## RhCuZn2Sb2 (rhodium copper zinc antimonide) (I-42d), (110)-oriented surface
ML-r²SCAN results
specific surface energy: 0.92 J m-2

## Si7MoS4 (Cm)
ML-r2SCAN+D4 results
elastic shear modulus: 35.0 GPa

## samarium(III) oxide (C2/m), (20-1)-oriented surface, from the bulk band edges
ML-HSE06 results
remark: 4f levels left out
ionisation energy: 6.98 eV

## F-43m ZnTe(110) on P63/mmc BN(0001)
ML-r2SCAN+rVV10 results
remark: this method failed a lab check
ideal work of separation: 0.23 J m-2